Estimated by a model fitted to DFT

ML-r2SCAN+rVV10 predicts that an A15 W(111)/trigonal ZrTe2(0001) junction has a work per unit area to separate the interface into two free surfaces of 2.23 J m⁻².